Surrogate-model predictions

Within estimated r²SCAN+rVV10, GdFeO3-type SrRuO₃(100) covered by Cu3Au-type VIr₃(100) is found to have a work of separation of 3.27 J/m². Within estimated r²SCAN+rVV10, anosovite-type Ta₃N₅(001) covered by tetragonal Cu₂ZnGeS₄(110) is found to have a work of separation of 1.05 J/m². Within estimated r²SCAN+rVV10, P-6m2 WN(10-12) on P21/c Co2Al9(011) is found to have a work of separation of 4.45 J/m². Within estimated r²SCAN+rVV10, trigonal Ag₂F(01-11) covered by face-centered cubic Al(100) is found to have a work of separation of 2.25 J/m². Within estimated r²SCAN+rVV10, I4/mcm Mo2B(001) on Pa-3 CuS2(110) is found to have a work of separation of 4.14 J/m². Within estimated r²SCAN+rVV10, orthorhombic Sr₂Si(100) covered by SiO₂(001) (P4₁2₁2) is found to have a work of separation of 2.79 J/m². Within estimated r²SCAN+rVV10, cubic CoGa(110) covered by A15 W(110) is found to have a work of separation of 4.38 J/m². Pm-3m HoRh(110) on P42/mnm MoO2(001) was studied in estimated r²SCAN+rVV10, where its work of separation equals 3.01 J/m². Within estimated r²SCAN+rVV10, orthorhombic Zn₂SnO₄(001) [spinel (100)] covered by matlockite-type BaHCl(001) is found to have a work of separation of 0.62 J/m². Within estimated r²SCAN+rVV10, hexagonal C(0001) covered by CsCl-type HoRh(110) is found to have a work of separation of 0.93 J/m². I41/amd Sn(110) on P213 RhSi(111) was studied in estimated r²SCAN+rVV10, where its work of separation equals 2.42 J/m². Within estimated r²SCAN+rVV10, tetragonal MnF₂(100) covered by trigonal PtSe₂(0001) (remark: this method failed a lab check: work of separation) is found to have a work of separation of 0.29 J/m². Within estimated r²SCAN+rVV10, cubic MnS(100) covered by cubic BeSe(100) is found to have a work of separation of 1.02 J/m². I4/mmm In(101) on Pnma TiSi(110) was studied in estimated r²SCAN+rVV10, where its work of separation equals 1.61 J/m². Imma Zn2SnO4(101) [spinel (111)] on P63mc AlN(0001)B was studied in estimated r²SCAN+rVV10, where its work of separation equals 3.1 J/m². Within estimated r²SCAN+rVV10, orthorhombic SiSe₂(100) covered by hexagonal Pd₂Ge(11-21) (remark: this method failed a lab check: work of separation) is found to have a work of separation of 0.44 J/m². Within estimated r²SCAN+rVV10, cubic ScNiBi(100) covered by cubic ZnTe(110) is found to have a work of separation of 0.91 J/m². tetragonal SnO₂(101) covered by orthorhombic PtSi(100) was studied in estimated r²SCAN+rVV10 (remark: this method failed a lab check: work of separation), where its work of separation equals 1.96 J/m². Mn5Si3-type Ti₅Si₃(10-10) covered by tetragonal MoO₂(001) was studied in estimated r²SCAN+rVV10, where its work of separation equals 3.96 J/m². Within estimated r²SCAN+rVV10, α-Co₂Si(001) covered by tetragonal Ta₅Ge₃(110) is found to have a work of separation of 4.46 J/m². Pm-3m LaZn(110) on Pm-3m TaIr3(111) was studied in estimated r²SCAN+rVV10, where its work of separation equals 3.49 J/m². Within estimated r²SCAN+rVV10, hexagonal Ru(10-10) covered by cubic YZn(111) is found to have a work of separation of 3.81 J/m². orthorhombic FeAl₃Si₂(100) covered by monoclinic TaSb₂(20-1) was studied in estimated r²SCAN+rVV10, where its work of separation equals 1.61 J/m². cubic Ir₃Ge₇(110) covered by MgCu2-type ZrW₂(110) was studied in estimated r²SCAN+rVV10, where its work of separation equals 4.37 J/m².